# Properties predicted by machine learning (not calculations)

Calculations on monoclinic Zn<sub>3</sub>PdPt<sub>5</sub>Rh<sub>6</sub> [C2/c] with ML-DFT-r2SCAN yield a Ranganathan–Ostoja-Starzewski anisotropy index of 0.41.

With ML-DFT-r2SCAN, we obtain for orthorhombic Hf<sub>4</sub>Mn<sub>3</sub>Zn<sub>6</sub>Cu<sub>6</sub> [P222] a magnon band width of 195 meV.

Calculations on tetragonal Mg<sub>2</sub>SiPd<sub>2</sub>Rh<sub>4</sub> [I4mm] with ML-DFT-r2SCAN yield an ε<sub>2</sub>^inter(0.75 eV) of 58.

Calculations on hexagonal SmIr<sub>3</sub>B<sub>2</sub> [P6/mmm] with ML-DFT-r2SCAN yield a total solar absorptance of an opaque surface of 44.3 %.

Calculations on Y4Ti3ZrN8 [R-3m] with ML-DFT-r2SCAN yield a C<sub>44</sub> of 164.2 GPa.

With ML-DFT-r2SCAN, we obtain for orthorhombic TiNiB<sub>3</sub> [Cmcm] a longitudinal sound velocity of 9.61 km s⁻¹.

With ML-DFT-r2SCAN, we obtain for monoclinic Rh<sub>8</sub>Ir<sub>2</sub>Ga [C2/m] a degree of spin polarisation at the Fermi energy of 4 %.

With ML-DFT-r2SCAN, we obtain for orthorhombic CaPt<sub>5</sub>Zn<sub>7</sub> [Imm2] a real part of the dielectric function at 633 nm of -8.6.

With ML-r2SCAN+rVV10, we obtain for triclinic C<sub>24</sub>H<sub>20</sub>Cl<sub>4</sub>Pd<sub>4</sub> [P-1] a cell volume per atom of 11.0 Å^3/atom.

With ML-DFT-r2SCAN, we obtain for rhombohedral CuNi<sub>3</sub>Cr<sub>8</sub>Se<sub>16</sub> [R3m] a C<sub>13</sub> of 55 GPa.

With ML-DFT-r2SCAN, we obtain for rhombohedral KMgTiSbO<sub>6</sub> [R3] an estimated minimum direct energy gap of 3.67 eV.

Calculations on La4MgZn2Ga [I-4m2] with ML-DFT-r2SCAN yield a modulus of elasticity of 56 GPa.